Compound	Space group	Functional	Mean phonon frequency [cm-1]
YPdGa4	Cmcm	ML-DFT-r2SCAN	137
ZrNbO4F	C2/m	ML-DFT-r2SCAN	356
La6In2Co2Ge2S17	Ima2	ML-DFT-r2SCAN	189
In2HfI6	P2_1/c	ML-r2SCAN+rVV10	72
ordered Ba0.75Sr0.25TeSe1.5S0.5	P2_1	ML-r2SCAN+rVV10	116
La2CdSe4	C2/m	ML-DFT-r2SCAN	112
ordered Cs0.5K0.5FeAs	I-4m2	ML-DFT-r2SCAN	137
Sr12Be17O29	F-43m	ML-DFT-r2SCAN	460
CuCdAlSe3	Cm	ML-DFT-r2SCAN	163
Ce3SbO3	C2/m	ML-DFT-r2SCAN	204
MgV2O5	Pmmn	ML-r2SCAN+U	409
Ti3GeC4	Pm-3m	ML-DFT-r2SCAN	417
Fe6Ge2B	P-62m	ML-DFT-r2SCAN	236
Hf3V4	R-3	ML-DFT-r2SCAN	151
PtGaNbO6	P4_2nm	ML-DFT-r2SCAN	393
MgIr3Si7	R-3c	ML-DFT-r2SCAN	254
CrTiMnSe4	Cm	ML-DFT-r2SCAN	159
Fr2SiF6	P321	ML-DFT-r2SCAN	294
GaSm3P4	P-43m	ML-DFT-r2SCAN	185
MgCd2(PO4)2	P-1	ML-DFT-r2SCAN	452
Sb2O3	C2/c	ML-DFT-r2SCAN	311
Dy3Se2F5	Pnma	ML-DFT-r2SCAN	212
RbF	Fm-3m	ML-r2SCAN+rVV10	132
ZnBeSiO4	R3	ML-DFT-r2SCAN	513
NaMgCl3	Pnma	ML-DFT-r2SCAN	171
ScTa3	Amm2	ML-DFT-r2SCAN	137
PdZr2S6	P-1	ML-r2SCAN+rVV10	229
Pb2CO6	P-31m	ML-r2SCAN+U	438
ZnH9C6S2N4	P-1	ML-r2SCAN+rVV10	1019
SnMoF6	Pm	ML-DFT-r2SCAN	251
ZrCuGeTe	P4/nmm	ML-DFT-r2SCAN	146
perovskite GdGaO3	-	ML-DFT-r2SCAN	332